ML-r2SCAN gives Mn8Ru6Si4Bi5 (space group Cmmm) an interband ε2 at 1 eV of 27.1. ML-r2SCAN predicts that Ba2Sr4Ca3Cr3N12 (space group C2/c) (300 K) has a lattice thermal conductivity (kL) of 1.86 W/(m·K).